compound	symmetry	theory	result
cubic TiRu(110)/orthorhombic Sr₂SnS₄(100) interface	-	ML-r²SCAN+rVV10	closest atomic contact across the interface 2.34 Å
La5Co4Bi2Sb3	Pbam	ML-r²SCAN+rVV10	elastic constant C44 40.1 GPa
monoclinic NiV₂O₆ (nickel vanadium oxide)	C2/c, No. 15	ML-r²SCAN+U	shear-wave speed cs 3.06 km/s
CaCu6Ge6	Immm	ML-DFT-r2SCAN	L* 84.4